This document contains no calculations or measurements, only machine-learned estimates of what each named method would give. Some random noise has been added.

For B occupying one Si site and the Nb-on-Si substitution on neighbouring sites in SiGe (F-43m), the estimated HSE06 neutral-pair binding energy (positive when the pair is more stable than its separate neutral parts) is about 1.1 eV.
For the relaxed separation work (lower of the values for leaving the impurity on the film or on the substrate) for the Ni(001)/rock salt-type SrO(001) boundary decorated with an amount of S equivalent to 0.33 ML (remark: not checked against measurements), the estimated r2SCAN value is 0.4 J/m².
With estimated HSE06, the defect binding energy (pair and separate parts all uncharged, positive means bound) for SiGe (F-43m) with the B_i defect sitting right next to substitutional Bi on the Si site is 0.5 eV.
With the estimated HSE06 functional, the binding energy (cost of moving the two defects far apart, all species neutral) for a complex of the Mn interstitial and Bi at a site normally held by Hf at nearest-neighbour separation in HfO2 (P21/c) works out to 1.5 eV.
The estimated r2SCAN+rVV10 relaxed interfacial work of separation for molybdenum disilicide-type WSi2(001) coated with Co(0001), with Cr at an areal density of 8.1 nm^-2 at the boundary (remark: this method has passed no lab check, and failed one on pairs that react) is 4.4 J/m².
Evaluating the pair binding energy (neutral charge states, negative if unbound) for one Al atom in an interstitial position directly beside substitutional Ag in germanium with estimated HSE06 gives 2.67 eV.
Estimated HSE06 puts the pairwise binding energy for C at an interstitial site as a nearest neighbour of an extra Au atom between lattice sites in germanium (remark: all defects neutral) at 1.48 eV.
Applied to In(101) on Ta-ended Ta2N(0001) (ε-Fe2N structure) with an amount of Mn equivalent to 0.69 ML trapped beneath the film (remark: not checked against measurements), estimated r2SCAN gives the relaxed separation work (lower of the values for leaving the impurity on the film or on the substrate) as about 3.1 J/m2.
The estimated r2SCAN value of the segregation energy per dopant atom for an extra Mo atom between lattice sites at the boundary between Si(110) and a film of Ta3Sn (remark: an idealized interface) is about -3.72 eV.
Checked the estimated r2SCAN interface segregation energy for an interstitial Cr atom where La (fcc) meets Ge(001) (remark: an idealized interface) and got about -2.3 eV.
